# Learned estimates of DFT results for real and hypothetical materials

ML-r²SCAN gives orthorhombic HfAuIn2 in Cmcm a predicted energy gap of 0.0 eV.

ML-r²SCAN gives orthorhombic Ru5Ni7 in Cmmm a predicted energy gap of 0.0 eV.

ML-TASK gives tetragonal Cs4SiS4 in P42/nmc a predicted energy gap of 4.4 eV.

ML-r²SCANh predicts that trigonal LaNiNpO6 in P-31c has a predicted energy gap of 2.1 eV.

ML-r²SCAN predicts that tetragonal Y4In2Ir3O18 in P42/mnm has a predicted energy gap of 0.2 eV.

ML-r²SCAN+rVV10 predicts that orthorhombic Ga2SnSe4 in Cccm has a predicted energy gap of 1.6 eV.

ML-r²SCAN predicts that orthorhombic KInTe in Pnma has a predicted energy gap of 0.7 eV.

ML-r²SCAN predicts that Ti4VGa3 in P4/mmm has a predicted energy gap of 0.0 eV.

ML-r²SCAN+U gives V3Co2O9 in P4bm a predicted energy gap of 1.5 eV.

ML-r²SCAN gives rhombohedral Y2Ni6HfB in R-3m a predicted energy gap of 0.0 eV.

ML-r²SCAN predicts that tetragonal Co4Ni3Cu in I4/mmm has a predicted energy gap of 0.0 eV.

ML-r²SCAN gives Sc7Fe8Si6RuC4 in Pm a predicted energy gap of 0.0 eV.